Estimates for ideal, clean interfaces

surrogate r2SCAN+rVV10 gives Pm-3m Cu3Au(111) with a P6_3/mmc Pt2B(0001) overlayer a work of separation of 3.74 J m-2.
surrogate r2SCAN+rVV10 predicts that Pnma LaAsTe(101) with a Cmcm HfTe5(010) overlayer (remark: this method failed a lab check: work of separation) has a work of separation of 0.47 J m-2.
surrogate r2SCAN+rVV10 gives Pnma YF3(010) with a Fm-3m TiC(100) overlayer (remark: this method failed a lab check: work of separation) a work of separation of 0.44 J m-2.
surrogate r2SCAN+rVV10 predicts that Fm-3m TbAs(100) with a Pm-3m MgPd(110) overlayer has a work of separation of 1.5 J m-2.
surrogate r2SCAN+rVV10 gives Im-3m Fe(100) on P63/mmc Ti3Al(10-10) a work of separation of 4.76 J m-2.
surrogate r2SCAN+rVV10 gives P6_3/mmc Ti2AlC(0001) with a Pm-3m PrCd(100) overlayer a work of separation of 2.72 J m-2.
surrogate r2SCAN+rVV10 gives I4_1/amd BaCu2O2(100) with a Pm-3m YPt3(111) overlayer (remark: this method failed a lab check: work of separation) a work of separation of 1.75 J m-2.
surrogate r2SCAN+rVV10 gives P2_1/m TiS3(10-1) with a P-3m1 ZrTe2(0001) overlayer (remark: this method failed a lab check: work of separation) a work of separation of 0.3 J m-2.
surrogate r2SCAN+rVV10 predicts that P6_3/mmc Ru(0001) with a P4/mmm CoPt(100) overlayer has a work of separation of 4.45 J m-2.
surrogate r2SCAN+rVV10 gives F-43m AlSb(110) with a P2_13 PtAl(110) overlayer (remark: this method failed a lab check: work of separation) a work of separation of 1.82 J m-2.
surrogate r2SCAN+rVV10 gives Mg(0001) on Li2O(111) (antifluorite structure) (remark: this method failed a lab check: a work of adhesion's change between two substrates) a work of separation of 0.28 J m-2.
surrogate r2SCAN+rVV10 predicts that F-43m InAs(110) with a F-43m ScPdSb(100) overlayer has a work of separation of 1.13 J m-2.